Machine-learning estimates, not calculations

monoclinic HfO2, Cu_i-Cu_i pair; surrogate HSE06; pair binding energy at total charge +2 0.14 eV
4H-SiC, N_Si-F_i complex; surrogate HSE06; binding energy (Fermi level at the conduction band's bottom) 0.55 eV
silicon, first-neighbour pair formed by the Na interstitial and Cu at an interstitial site; ML-predicted HSE06; complex binding energy for total charge +2 -0.23 eV